Output of a DFT surrogate for materials that may not exist (not simulated directly).

1. AgCsNbRbS4 [C2/c]: ML-HSE06 hybrid DFT predicted Eg 3.13 eV
2. Mg4S5Zn [P-42_1c]: ML-HSE06 hybrid DFT predicted Eg 4.05 eV
3. BaCd2F8Zn [Cmmm]: ML-HSE06 hybrid DFT predicted Eg 5.69 eV
4. Cu3Sb4Y3 [I-43d]: ML-HSE06 hybrid DFT predicted Eg 0.61 eV
5. Cu2I4RbTl [I222]: ML-HSE06 hybrid DFT predicted Eg 3.41 eV
6. Ge4Se3Si2Te15Tl12 [P-1]: ML-HSE06+D3 predicted Eg 1.10 eV
7. Li8SiO6 (octalithium silicate) [P6_3cm]: ML-HSE06 hybrid DFT predicted Eg 6.53 eV
8. Lu6Te15Y4 [C2/m]: ML-HSE06 hybrid DFT predicted Eg 1.29 eV
9. S5Sr3TeY2 [Ccc2]: ML-DD-r²SCANH with spin-orbit coupling predicted Eg 2.74 eV
10. C11H8Cl2N2OZn [C2/c]: ML-HSE06 hybrid DFT predicted Eg 3.80 eV
11. LiCuTlF6 [P42nm]: ML-HSE06 hybrid DFT predicted Eg 3.75 eV
12. As2Ga3Na3O14W [P321]: ML-HSE06 hybrid DFT predicted Eg 4.85 eV
13. Mo3Na2Se4 [P-1]: ML-HSEsol predicted Eg 1.70 eV
14. K2SbBr2Cl4 [C2/m]: ML-HSE06 hybrid DFT predicted Eg 0.41 eV
15. AgGaO7P2 [P2_1/c]: ML-HSE06 hybrid DFT predicted Eg 4.88 eV
16. O6SiSnZr [Cccm]: ML-HSE06 hybrid DFT predicted Eg 4.35 eV
17. CaTiZn [F-43m]: ML-HSE06 hybrid DFT predicted Eg 0.09 eV
18. Al2Se4Sr [C2/c]: ML-HSE06 hybrid DFT predicted Eg 3.71 eV
19. Ba3Nb2O9V [P-3m1]: ML-HSE06 hybrid DFT predicted Eg 1.17 eV
20. Be5Cs6Hf3Hg6S20 [P-1]: ML-HSE06 hybrid DFT predicted Eg 2.86 eV
21. Au5LaS4 [P-1]: ML-HSE06 hybrid DFT predicted Eg 1.60 eV
22. Ag2Au3F30Ga5Si5 [P-42_1m]: ML-HSE06 hybrid DFT predicted Eg 2.09 eV
23. BiBr2O [R3m]: ML-HSE06 hybrid DFT predicted Eg 1.23 eV
24. AgO6SbSr2 [P2_1/c]: ML-DD-r²SCANH with spin-orbit coupling predicted Eg 2.83 eV
25. Bi5HfK5S8Te4 [P-1]: ML-HSE06 hybrid DFT predicted Eg 1.72 eV
26. Bi4O9Sc2 [Ibam]: ML-HSE06 hybrid DFT predicted Eg 3.09 eV
27. F48NbNp7 [Immm]: ML-HSE06+D3 predicted Eg 2.67 eV
28. LiMnTa3Te8Tl3 [P2_1/m]: ML-HSE06 hybrid DFT predicted Eg 0.00 eV
29. SrZnOTe [P63mc]: ML-HSE06+D3 predicted Eg 2.98 eV
30. C12H14BrNO2 [P2_1]: ML-HSE06 hybrid DFT predicted Eg 4.60 eV
31. AuClS [P2_1/c]: ML-HSE06 hybrid DFT predicted Eg 2.03 eV
32. BMgO3Rb [C2/m]: ML-HSE06 hybrid DFT predicted Eg 5.50 eV